Q: What does ML-HSE06 hybrid DFT give for Ti2SnS6 (P-31m, No. 162)?
A: The predicted E_gap is 0.7 eV.

Q: What does ML-DD-RSH-CAM give for a vacancy on the O sublattice in CaSi6ON8 (Imm2, No. 44) (remark: further charges may be stable)?
A: The (0/-) acceptor level above the valence band is 5.5 eV.